Surrogate-model predictions

We ran surrogate hybrid DFT (HSE06) on a nearest-neighbor Ti_B–Ba_B pair in c-BN and found that its binding energy (energy released on pairing) for Ba_B′ + Ti_B^{×} → (Ba_B-Ti_B)′ is 0.68 eV. When a nearest-neighbor Ti_W–I_S pair in tungstenite (WS2) (space group P63/mmc) is calculated with surrogate hybrid DFT (HSE06), the binding energy (energy released on pairing) for neutral pair from neutral constituents is 2.17 eV. We ran surrogate hybrid DFT (HSE06) on a nearest-neighbor Ti_C–Al_C pair in diamond (C) and found that its binding energy (energy released on pairing) for Fermi energy at the valence band edge is 2.85 eV. We ran estimated hybrid DFT (HSE06) on a defect pair of interstitial Cl and substitutional vanadium on the C site in 4H-SiC (space group P63mc) and found that its binding energy (energy released on pairing) for vanadium_C′ + Cl_i′ → (vanadium_C-Cl_i)′′ is 0.69 eV. When a nearest-neighbor Zr_Al–N_O pair in theta-Al2O3 is calculated with surrogate hybrid DFT (HSE06), the binding energy (energy released on pairing) for N_O′ + Zr_Al^{×} → (N_O-Zr_Al)′ is 0.32 eV. When a nearest-neighbor Ga_Ca–Al_Ca pair in fluorite CaF2 is calculated with estimated hybrid DFT (HSE06), the binding energy (energy released on pairing) for Fermi energy at the conduction band edge is 0.74 eV. When a nearest-neighbor F_i–C_As pair in c-BAs is calculated with surrogate hybrid DFT (HSE06), the binding energy (energy released on pairing) for C_As′ + F_i^{•} → (C_As-F_i)^{×} is 1.48 eV. When a nearest-neighbor Be_i–Na_Mg pair in MgO is calculated with ML-hybrid DFT (HSE06), the binding energy (energy released on pairing) for Fermi energy at mid-gap is 1.23 eV. We ran surrogate hybrid DFT (HSE06) on a nearest-neighbor F_i–Ta_Ti pair in tetragonal SrTiO3 (space group I4/mcm) and found that its binding energy (energy released on pairing) for Ta_Ti^{•} + F_i^{•} → (Ta_Ti-F_i)^{••} is -0.11 eV. When a nearest-neighbor Hf_Zn–Al_Zn pair in ZnO is calculated with estimated hybrid DFT (HSE06), the binding energy (energy released on pairing) for Fermi energy at the valence band edge is -0.87 eV. We ran estimated hybrid DFT (HSE06) on Sc on Hf's site next to Si on Hf's site in monoclinic HfO2 (space group P21/c) and found that its binding energy (energy released on pairing) for Sc_Hf′ + Si_Hf′ → (Sc_Hf-Si_Hf)′′ is 0.07 eV. We ran ML-estimated hybrid DFT (HSE06) on La on Ga's site next to interstitial N in beta-Ga2O3 (space group C2/m) and found that its binding energy (energy released on pairing) for neutral pair from neutral constituents is 0.14 eV. When a nearest-neighbor Ni_i–C_i pair in CdTe is calculated with estimated hybrid DFT (HSE06), the binding energy (energy released on pairing) for C_i^{×} + Ni_i^{•} → (C_i-Ni_i)^{•} is 0.48 eV. We ran ML-estimated hybrid DFT (HSE06) on a nearest-neighbor Na_i–Ta_Sn pair in tetragonal rutile SnO2 and found that its binding energy (energy released on pairing) for neutral pair from neutral constituents is -0.28 eV. When Mg on Sn's site next to interstitial H in alpha-SnO (space group P4/nmm) is calculated with surrogate hybrid DFT (HSE06), the binding energy (energy released on pairing) for Mg_Sn′′ + H_i^{•} → (Mg_Sn-H_i)′ is 0.87 eV. When a nearest-neighbor Sb_Mo–C_Mo pair in molybdenite (MoS2) (space group P63/mmc) is calculated with ML-estimated hybrid DFT (HSE06), the binding energy (energy released on pairing) for C_Mo′ + Sb_Mo′ → (C_Mo-Sb_Mo)′′ is -0.08 eV. When a nearest-neighbor F_i–B_Ge pair in Ge is calculated with surrogate hybrid DFT (HSE06), the binding energy (energy released on pairing) for B_Ge′ + F_i^{•} → (B_Ge-F_i)^{×} is 0.72 eV. When a nearest-neighbor Ti_Hf–Sc_Zr pair in HfZrO4 (space group Pc) (an ordered alloy) is calculated with ML-predicted hybrid DFT (HSE06), the binding energy (energy released on pairing) for Sc_Zr′ + Ti_Hf′′ → (Sc_Zr-Ti_Hf)′′′ is -0.27 eV. We ran ML-predicted hybrid DFT (HSE06) on a nearest-neighbor O_Se–Ca_W pair in 2H-WSe2 and found that its binding energy (energy released on pairing) for Ca_W′′′ + O_Se^{×} → (Ca_W-O_Se)′′′ is 0.81 eV. We ran ML-estimated hybrid DFT (HSE06) on a nearest-neighbor Co_i–Cl_O pair in cubic Y2O3 (space group Ia-3) and found that its binding energy (energy released on pairing) for Fermi energy at mid-gap is -0.12 eV. We ran surrogate hybrid DFT (HSE06) on interstitial C next to interstitial O in zinc-blende SiGe (space group F-43m) (an ordered alloy) and found that its binding energy (energy released on pairing) for C_i′ + O_i^{×} → (C_i-O_i)′ is 0.91 eV. When a nearest-neighbor Ta_Ce–Mg_Ce pair in fluorite CeO2 is calculated with ML-estimated hybrid DFT (HSE06), the binding energy (energy released on pairing) for Mg_Ce^{×} + Ta_Ce^{•} → (Mg_Ce-Ta_Ce)^{•} is 0.6 eV. We ran estimated hybrid DFT (HSE06) on a nearest-neighbor N_i–Sb_Al pair in AlN and found that its binding energy (energy released on pairing) for Fermi energy at mid-gap is 1.73 eV. When a nearest-neighbor W_Zr–N_O pair in monoclinic ZrO2 (space group P21/c) is calculated with ML-hybrid DFT (HSE06), the binding energy (energy released on pairing) for N_O^{••••} + W_Zr^{••} → (N_O-W_Zr)^{••••••} is -1.2 eV. When a nearest-neighbor Sn_Ga–Ca_Ga pair in GaSb is calculated with ML-hybrid DFT (HSE06), the binding energy (energy released on pairing) for Ca_Ga′ + Sn_Ga^{•} → (Ca_Ga-Sn_Ga)^{×} is 0.2 eV. We ran ML-predicted hybrid DFT (HSE06) on a nearest-neighbor F_i–Cl_i pair in GaAs and found that its binding energy (energy released on pairing) for Cl_i′ + F_i′ → (Cl_i-F_i)′′ is 0.13 eV. When a nearest-neighbor Cl_i–Be_Ga pair in GaN is calculated with estimated hybrid DFT (HSE06), the binding energy (energy released on pairing) for Fermi energy at the conduction band edge is 0.48 eV. When a nearest-neighbor Zr_Si–Li_Si pair in alpha-quartz SiO2 is calculated with ML-predicted hybrid DFT (HSE06), the binding energy (energy released on pairing) for Fermi energy at mid-gap is 1.34 eV. We ran ML-estimated hybrid DFT (HSE06) on a nearest-neighbor Y_Zn–Ba_In pair in InGaZnO4 (space group P2/m) (an ordered alloy) and found that its binding energy (energy released on pairing) for neutral pair from neutral constituents is 2.58 eV. When a nearest-neighbor Na_i–As_N pair in beta-Si3N4 (space group P63/m) is calculated with ML-hybrid DFT (HSE06), the binding energy (energy released on pairing) for As_N^{×} + Na_i′ → (As_N-Na_i)′ is 1.19 eV. We ran ML-estimated hybrid DFT (HSE06) on a nearest-neighbor V_N–Se_O pair in sinoite (Si2N2O) and found that its binding energy (energy released on pairing) for neutral pair from neutral constituents is 0.95 eV. We ran estimated hybrid DFT (HSE06) on a nearest-neighbor H_i–Co_i pair in bixbyite In2O3 and found that its binding energy (energy released on pairing) for neutral pair from neutral constituents is -0.18 eV.